The following values are all machine-learning estimates of the named functional's results, rather than calculations or measurements. Some random noise has been added.

What does ML-predicted HSE06 hybrid DFT give for the binding energy (positive if they attract) (between neutral defects) of the Re$_{Si}$–Pt$_{Si}$ complex in diamond cubic elemental silicon (Fd-3m, no. 227)? about 0.55 eV.
ML-predicted r²SCAN+rVV10 puts the relaxed interfacial work of separation for the Os(0001)/CrB-structured VB(111) boundary decorated with an amount of manganese equivalent to 3/4 ML (remark: this method has passed no lab check, and failed one on pairs that react) at 6.0 J m-2.
We report the ML-predicted HSE06 hybrid DFT pairing energy for neutral defects (> 0 is attractive) for a Cl_i-Li_i pair in tetragonal GeO2 as about 2.3 eV.
In the ML-predicted r2SCAN meta-GGA description of Re(0001) in contact with monoclinic tungsten trioxide-structured WO3(010) across an interface containing 9.0e14 aluminum atoms per square centimetre (remark: not checked against measurements), the film-substrate work of separation (including relaxation, with the impurity remaining on the surface where it is more stable) is 1.76 J m-2.
The binding energy for neutral defects (energy released on pairing) for H_Ge–Zn_i in germanium, according to ML-predicted HSE06 hybrid DFT, is 3.7 eV.
Note that the ML-predicted r2SCAN meta-GGA dopant segregation energy (best interface site relative to the semiconductor interior, negative if the interface is preferred) for the Fe_i defect in the interfacial region of Zr2Si (relaxed from COD 2310931)/Ge(001) (remark: an idealized interface) is -2.76 eV.
